# Properties predicted by machine learning for materials that may not exist

| crystal | symmetry | system | method | remark | result |
|---|---|---|---|---|---|
| Al₆ZnNO₁₁ | P1̄, #2 | (101) surface, from the bulk band edges | ML-HSE06 hybrid DFT | - | valence band maximum below the vacuum level 7.44 eV |
| monoclinic La₂Si₂O₇(011) with a C49 ZrSi₂(010) overlayer | - | - | ML-r2SCAN+rVV10 with HSE06 band edges | this method failed a lab check | n-type Schottky barrier height 2.53 eV |
| Y₂CoIn₈ | P4/mmm, #123 | - | ML-r2SCAN+rVV10 | - | bulk modulus K 70 GPa |
| Ge₂S | Pmma, #51 | - | ML-r2SCAN+rVV10 | - | ΔH_f -0.14 eV/atom |
| NiMgCu4 | F-43m | (100) surface | ML-r2SCAN meta-GGA | - | γ_surf 1.59 J/m2 |
| LuLaO₃ | C2, #5 | - | ML-r2SCAN meta-GGA | - | static dielectric constant ε_0 17.4 |
| In0.75Al0.25As/In0.6875Al0.3125As0.6875P0.3125 on GaSb(001) | - | - | ML-HSE06 + SOC | this method failed a lab check | valence-band offset (In₀.₇₅Al₀.₂₅As minus In₀.₆₈₇₅Al₀.₃₁₂₅As₀.₆₈₇₅P₀.₃₁₂₅) 0.05 eV |
| Gd5Mg5In3Ga2 | P-62m | - | ML-r2SCAN meta-GGA | - | estimated band gap 0.00 eV |